Neural-network predictions.

formula; space group; case; theory; remark; result
NbS2/1L PtTe2; -; -; ML-r2SCAN+rVV10; -; work of separation without relaxation 0.40 J/m²
SrGe(AsO4)2; C2/m; -; ML-r2SCAN; -; hole eff. mass 2.23 m₀
melt-quenched amorphous Si20.9Ta7.8Al6.7O51N13.6; -; -; an ML model of a learned potential; -; volumetric mass density 3.76 g/cm^3
junction between LaScO3 and SrHfO3 on Ba0.5Pb0.5Zr0.5Ge0.5O3(001); -; -; an ML model of a dielectric-dependent hybrid with spin–orbit coupling; this method failed a lab check; valence band discontinuity ΔEv (positive if higher in the first layer) 0.54 eV
As3CsSi3; Pbam, no. 55; Si vacancy diffusion, ion charge: 2, path: the easiest; ML-HSE06 on a learned potential's paths; -; migration energy 0.77 eV
Cr4InMnZn; Pmmn, no. 59; (001) slab; ML-r2SCAN; -; surface formation energy 1.28 J/m²
SnGeO4; Cmmm; Sc on Sn's site; ML-r2SCAN with HSE06 band edges; further charges may be stable; E(0/-) - E_VBM 0.83 eV
melt-quenched amorphous arsenic-antimony-tellurium-selenium (26 at.% As, 5 at.% Sb, 37 at.% Te and 32 at.% Se); -; -; ML-HSE06; a learned potential made the glass; predicted band gap excluding tail states 1.56 eV